Rb2Cu2TiSe4 (P42/mcm) by ML-r²SCAN+rVV10 -> average volume per atom 25.2 Å3/atom
SrPd₂P₃ (strontium palladium phosphide) (P2₁/c) by ML-r2SCAN -> average volume per atom 20.2 Å3/atom
colquiriite-type CaCrF₆Li by ML-r²SCAN+U shifted to the HSE06 gap -> 589 nm absorption coefficient due to k-conserving transitions 0.0 per μm
SrGaF5 (P2221), at 300 K by ML-r2SCAN -> lattice thermal conductivity 1.32 W/m·K